Estimates, from a fitted model

compound | ML-estimated band gap [eV]
NiO0.97F0.03: 3.86
In$_5$PdS$_8$: 1.63
Dy$_{0.98}$Ho$_{0.02}$NbO$_4$: 4.88
BaCd$_4$Lu$_2$Se$_{12}$Si$_2$: 2.34
Cu$_2$GeS$_{2.3}$Se$_{0.7}$: 1.52
Mg$_{0.97}$Ga$_{1.92}$B$_{0.06}$O$_4$: 5.34
Na3Ho2Br9: 4.95
Cd$_{0.2}$In$_2$Hg$_{4.8}$Se$_8$: 0.88